All values below are estimates from a machine-learned model of what the named method would give, not calculations or measurements. Some random noise has been added.

The ML-estimated r²SCAN data give the interfacial dopant segregation energy for substitutional Zn at the interface that Si(110) forms with HfGe (remark: an idealized interface) as about -1.97 eV.
Entry for a complex of Pt on the Ge site and Sb on the Ge site (Pt_{Ge}–Sb_{Ge}) in zinc blende SiGe (ordered alloy): ML-estimated HSE06 association energy (positive = bound) for neutral defects = 0.90 eV.
The entry for In(101) in contact with ZnO(11$\bar{2}$0) across an interface containing 3.4 atoms of Cl per square nanometre (remark: this method failed a lab check: a work of adhesion's change between two substrates) records the ML-estimated r2SCAN+rVV10 relaxed separation work as 0.9 J/m².
Note on a substitutional N atom at an interface site in the PtSi/Ge(110) stack (remark: an idealized interface): interfacial segregation energy with ML-estimated r²SCAN is -2.1 eV.
Entry for interstitial Hf at the Y$_2$Au/Ge(001) interface (remark: an idealized interface): ML-estimated r²SCAN bulk-to-interface segregation energy = -1.78 eV.
In the ML-estimated r²SCAN description of substitutional Be at the buried interface of PdSn$_3$-covered Si(110) (remark: an idealized interface), the minimum segregation energy (interface minus semiconductor interior, at the most favourable site) is -1.0 eV.
When a complex of a substitutional beryllium dopant and a substitutional antimony dopant (BeSi–SbSi) in diamond cubic Si is treated with ML-estimated HSE06, the pair binding energy (energy released on pairing) for neutral pair from neutral constituents is 2.0 eV.
ML-estimated HSE06 | Se on Ge's site next to interstitial Cr in zinc-blende SiGe (F-43m, an ordered alloy) | complex binding energy for neutral defects (positive = bound) | about 1.0 eV
Going by ML-estimated HSE06, the binding energy (positive if they attract) (between neutral defects) for Cl on O's site next to interstitial Hf in theta-Al2O3 (C2/m) should be -0.9 eV.
